Estimates from a network trained on simulations for possibly hypothetical materials

1. KNbO3/La0.5Y0.5Ga0.5Sc0.5O3 on SrZr0.5Ti0.5O3(001): an ML model of a dielectric-dependent hybrid with spin–orbit coupling (remark: this method failed a lab check) electron barrier from the first layer into the second 3.48 eV
2. AgCuS4 (P2/c): ML-r2SCAN meta-GGA shear modulus 21.9 GPa
3. In₀.₁₈₇₅Al₀.₁₈₇₅Ga₀.₆₂₅As/Si₀.₈₇₅Ge₀.₁₂₅ heterostructure (substrate: In₀.₃₁₂₅Ga₀.₆₈₇₅As(110)): ML-HSE06 with spin–orbit coupling (remark: this method failed a lab check) hole barrier from the first layer into the second -0.16 eV
4. monoclinic Na₃Sc₂NpS₆ (C2/m, No. 12): ML-r2SCAN meta-GGA mean electron effective mass 0.72 electron masses
5. Zr10Ta2Al3Sb4 (P1): ML-r2SCAN meta-GGA plasma frequency 1.85 eV
6. La11Ga3Bi4Pb4 (Pmmm): ML-r2SCAN meta-GGA bulk modulus 51.4 GPa
7. tetragonal ThOTe(001) on top of cubic ZnTe(110): ML-r2SCAN+rVV10 with HSE06 band edges valence offset (film less substrate) -0.17 eV
8. Zn₀.₃₁₂₅Mg₀.₆₈₇₅Se/Cd₀.₂₅Mg₀.₇₅S₀.₆₂₅Se₀.₃₇₅ heterostructure (substrate: InP(001)): ML-HSE06 with spin–orbit coupling (remark: this method failed a lab check) electron barrier from the first layer into the second -0.13 eV
9. orthorhombic FeRh₂Cu (100) surface (Pmma, No. 51): ML-r2SCAN meta-GGA work function 4.83 eV
10. trigonal Cu₂ScAlO₄ (P-3m1, No. 164): ML-r2SCAN and r2SCAN+rVV10 static dielectric constant 10.7
11. monoclinic SrGaAs₂S₆ (P2₁/m, No. 11): ML-r2SCAN meta-GGA static dielectric constant 13.3
12. a-SiO₂/(Ac,Y)O_x/a-HfO₂ (interlayer with Ac:Y = 50:50 and 3.6×10¹⁴ cations cm⁻²): ML-r2SCAN meta-GGA (remark: a learned potential made the glass; this method failed a lab check; the HfO2 is largely crystalline) threshold shift -0.518 V
13. tetragonal BeGeN₂ (I-42d, No. 122), 300 K: ML-r2SCAN meta-GGA isotopically pure lattice thermal conductivity 97 W/(m K)
14. interface between Nb₃Mn and HfO₂: ML-r2SCAN meta-GGA (remark: a learned potential made the glass; this method failed a lab check) effective work function 3.73 eV
15. P4/mbm Mo3B2(110) on Pm-3m SrTiO3(110): ML-r2SCAN+rVV10 with HSE06 band edges (remark: this method failed a lab check) electron barrier 0.14 eV
16. Zr₀.₇Ba₀.₃O₁.₇/GaN heterojunction: ML-r2SCAN with hybrid band edges (remark: a learned potential made the glass; this method failed a lab check) electron barrier 1.76 eV
17. hexagonal MoTe₂(0001)/cubic BAs(110) interface, lattice match 3: ML-r2SCAN+rVV10 (remark: this method failed a lab check) work of separation 0.29 J/m²
18. triclinic La₂SiO₄(CO₃) (P-1, No. 2): ML-r2SCAN meta-GGA static dielectric constant 13.5
19. CsCuWTe4 (I-4): ML-r2SCAN+rVV10 bulk modulus 17.9 GPa
20. interface between Pt₃Sn and CdTe(110): ML-r2SCAN meta-GGA interface energy 0.70 J/m²
21. 1L-SnSe₂/Ru(11-20): ML-r2SCAN+rVV10 unrelaxed work of separation 6.39 J/m²
22. PH15C12N5O2F7 (R-3m): ML-r2SCAN+rVV10 mean electron effective mass 4.9 electron masses
23. orthorhombic MgAgSCl (Pnma, No. 62), point defect Li_Mg: an ML model of the study of a defect (r2SCAN+rVV10, against HSE06's band edges) (remark: further charges may be stable) defect's formation energy in mid-gap, under the growth that favours it 0.02 eV
24. cubic MgNiIrIn (F-43m, No. 216), point defect Vac_Ni⁰, Ni-rich growth conditions: ML-r2SCAN meta-GGA formation energy 0.13 eV
25. orthorhombic RuAl₂(111) on top of orthorhombic InGaN₂(100) [wurtzite (11-20)]: ML-r2SCAN+rVV10 with HSE06 band edges valence offset (film less substrate) 1.91 eV
26. LiCl(110) with a NiAl(110) overlayer: ML-r2SCAN+rVV10 with HSE06 band edges electron barrier 4.11 eV
27. β-Al₀.₂₅Ga₁.₇₅O₃/β-Al₀.₇₅In₀.₅Ga₀.₇₅O₃ heterostructure (substrate: β-Al₀.₅Ga₁.₅O₃(−201)): an ML model of a dielectric-dependent hybrid with spin–orbit coupling (remark: this method failed a lab check) hole barrier from the first layer into the second -0.36 eV
28. monoclinic Ti₃NbMo (C2/m, No. 12): ML-r2SCAN meta-GGA plasma frequency 3.42 eV
29. orthorhombic Sr(PrF₄)Br (Pmn2₁, No. 31): ML-r2SCAN meta-GGA (remark: 4f levels left out) estimated band gap 5.69 eV
30. orthorhombic LaGaAs₂ (Cmc2₁, No. 36), Ga hopping between interstitial positions, ion charge: 3, path: the easiest: ML-HSE06 on a learned potential's paths migration barrier 0.64 eV
31. Pt2HfO6 (Pnnm): ML-r2SCAN, quasi-harmonic to first order mean linear thermal expansion at 300 K by r2SCAN 3.2 10⁻⁶/K
32. cubic Yb₄Nd₄TiCuO₁₂ (Pm-3m, No. 221): ML-r2SCAN meta-GGA plasma frequency 0.98 eV